Calculated results with some random noise added

formula	symmetry	case	theory	remark	result
CaF2	Fm-3m	vacancy of Ca next to interstitial F	approximate HSE06	the host may rearrange around v_Ca–F_i(+2); the host may rearrange around v_Ca–F_i(+1)	transition level ε(1+/2+) measured from the VBM 0.99 eV
HfZrO4	Pc	Mg on Hf's site next to Y on Zr's site, an ordered alloy	approximate HSE06	the host may rearrange around Mg_Hf–Y_Zr(+1); the host may rearrange around Mg_Hf–Y_Zr(0)	transition level ε(0/1+) measured from the VBM 0.63 eV
hexagonal BN	-	C_{B}-V_{N} complex	approximate HSE06	C_B–v_N can rearrange into a lower defect	transition level ε(2-/0) measured from the VBM 4.41 eV
Si	-	Au_{Si}-Ga_{Si} complex	approximate HSE06	-	transition level ε(0/1+) measured from the VBM 0.28 eV
cubic Y2O3	Ia-3	F_{O}-V_{O} complex	approximate HSE06	at or just beyond a band edge in HSE06	transition level ε(3-/2-) measured from the VBM 5.93 eV
m-HfO2	-	Ti_{Hf}-O_{i} complex	approximate HSE06	-	transition level ε(3-/2-) measured from the VBM 4.18 eV
cubic In2O3	-	Mo_{In}-N_{O} complex	approximate HSE06	-	transition level ε(1+/2+) measured from the VBM 2.15 eV